Estimates for ideal, clean interfaces

[surrogate r2SCAN+rVV10] cubic LuMg(100) on top of tetragonal ZrS(001): work of separation = 1.9 J/m^2
[surrogate r2SCAN+rVV10] cubic Sr3BiN(110) on top of rhombohedral B6As(10-11): work of separation = 1.2 J/m^2
[surrogate r2SCAN+rVV10] hexagonal Mg(10-10) on top of cubic Ir(110): work of separation = 4.2 J/m^2
[surrogate r2SCAN+rVV10] cubic ThSe(100) on top of orthorhombic La4O4Se3(100) (remark: this method failed a lab check: work of separation): work of separation = 1.19 J/m^2
[surrogate r2SCAN+rVV10] rhombohedral BaGeF6(11-20) on top of hexagonal CdS(10-10): work of separation = 0.31 J/m^2
[surrogate r2SCAN+rVV10] Ca(001)–ThO2(110) (fluorite type) interface (remark: this method failed a lab check: a work of adhesion's change between two substrates): work of separation = 0.83 J/m^2
[surrogate r2SCAN+rVV10] cubic NdZn(100) on top of tetragonal CrO2(100): work of separation = 3.81 J/m^2
[surrogate r2SCAN+rVV10] cubic Mo3Ge(110) on top of hexagonal RhTe(10-10): work of separation = 3.12 J/m^2